Estimated by a model fitted to DFT

Compound; Method; Ideal work of separation (W_sep) [J m-2]
orthorhombic phosphorus pentoxide (100) with a trigonal silica (01-11) overlayer; ML-predicted r2SCAN+rVV10; 0.29
cubic cobalt (100) with a rhombohedral PdCoO2 (01-12) overlayer; ML-predicted r2SCAN+rVV10; 2.99
orthorhombic BaAg2 (011) with a hexagonal yttrium diboride (10-11) overlayer; ML-predicted r2SCAN+rVV10; 1.4
cubic cobalt monosilicide (110) with an orthorhombic BaAg2 (121) overlayer; ML-predicted r2SCAN+rVV10; 1.98